Neural-network predictions for real and hypothetical materials:

ML-r²SCAN+rVV10 with HSE06 band edges run on Sr3SbP (Pnma), Sb vacancy, in the growth that favours it most (remark: further charges may be stable) finished: defect formation energy E^f for a mid-gap Fermi level = 1.20 eV
ML-HSE06 + spin-orbit coupling run on Al0.75In0.25As/In0.1875Al0.5625Ga0.25As heterojunction on InP(001) (remark: this method failed a lab check) finished: conduction band lineup (In0.1875Al0.5625Ga0.25As measured from In0.25Al0.75As) = -0.13 eV
ML-r²SCAN+rVV10 run on ZnAl3SnP5 (P1) finished: B0 = 86 GPa
ML-DFT-HSE06 run on Ba3La2TeO9 (P-3c1), (10-10) surface, from the bulk band edges finished: ionization energy = 4.58 eV
ML-r²SCAN with HSE06's shift run on amorphous Ge35S28Te37 (remark: a learned potential made the glass; this method failed a lab check) finished: estimated Tauc-plot optical bandgap = 0.74 eV
ML-DFT-r2SCAN run on Cs3MgH5 (I4/m) finished: optical dielectric constant calculated with r2SCAN = 2.95
ML-r²SCAN+rVV10 run on monolayer WSe2 on TaSe2 finished: energy per unit area to separate the interface into unrelaxed slabs = 0.32 J m⁻²
ML-DFT-r2SCAN run on Ba3Sr2Mg4Se6S3 (Pmm2), (100) surface, from the bulk band edges finished: ionization energy = 4.73 eV
ML-DFT-HSE06 run on CrHfSbO6 (Pnc2) finished: estimated band gap = 4.09 eV
ML-DFT-r2SCAN run on Sc3TeCu2 (P4/mmm) finished: plasma energy ħω_p = 3.55 eV
ML-DFT-r2SCAN run on ZrGaPd (P-1) finished: electrical resistivity at 300 K = 70 μΩ cm
ML-DFT-r2SCAN run on IrO2 on c-BN(001) finished: areal energy density of the interface = -1.76 J m⁻²